Machine-learning estimates, not calculations

anatase (TiO2), Li_Ti substitution beside a Ca atom occupying a Ti site
functional: ML-predicted HSE06
charge-conserving binding energy for Ca_Ti(0) + Li_Ti(+1) → Ca_Ti–Li_Ti(+1): 1.05 eV

hexagonal La2O3, nearest-neighbor pair of interstitial O and a Na_i interstitial
functional: surrogate HSE06
energy released by the reaction Na_i(+1) + O_i(-2) → Na_i–O_i(-1): 0.69 eV

Hf0.5Zr0.5O2 in hafnia's polar orthorhombic form, with Hf and Zr in alternate (001) planes, Si substituting for O beside F substituting for O
functional: ML-HSE06
binding energy for F_O(+1) + Si_O(-2) → F_O–Si_O(-1): 0.6 eV

zinc-blende GaSb (F-43m), As_Sb-V_Sb complex
functional: ML-estimated HSE06
Fermi-level-dependent binding energy at mid-gap: 0.22 eV

h-BN, one Cr atom in an interstitial position in the first coordination shell of H at an interstitial site
functional: surrogate HSE06
charge-conserving binding energy for Cr_i(+1) + H_i(-1) → Cr_i–H_i(0): 2.38 eV

diamond-cubic Ge, complex of gallium replacing a germanium atom and a tellurium atom occupying a germanium site
functional: surrogate HSE06
binding energy (Fermi level at the conduction band's bottom): 0.83 eV

silicon, complex of an As_Si substitution and a Mn interstitial
functional: surrogate HSE06
fixed-charge binding energy (q = 0): 0.36 eV

β-Si3N4, nearest-neighbor pair of tin in place of one silicon atom and substitutional iodine on the nitrogen sublattice
functional: ML-HSE06
binding energy evaluated at the conduction band's bottom: 0.35 eV